# Machine-learning estimates for real and hypothetical materials (not first-principles results)

KHgTeF6 (C2/m) by ML-r²SCAN+SOC -> r2SCAN gap with the coupling 1.2 eV
Nb2Ga3Ge3H3I4O15 (R-3) by ML-r²SCAN+SOC -> r2SCAN gap with the coupling 1.7 eV
C16H13NO3S (P-1) by ML-r²SCAN+SOC -> r2SCAN gap with the coupling 3.0 eV
Sr$_{8}$P$_{3}$NCl$_{4}$ (#166) by ML-r²SCAN+SOC -> r2SCAN gap with the coupling 1.8 eV
K$_{3}$Hg$_{2}$Cl$_{2}$Br$_{5}$ (#139) by ML-r²SCAN+SOC -> r2SCAN gap with the coupling 0.8 eV
thionyl fluoride (#14) by ML-r²SCAN+SOC -> r2SCAN gap with the coupling 5.8 eV
Bi$_{2}$BeSe$_{4}$ (#227) by ML-r²SCAN+SOC -> r2SCAN gap with the coupling 0.6 eV
CsLaBiIrSe4S (P-1) by ML-r²SCAN+SOC -> r2SCAN gap with the coupling 1.0 eV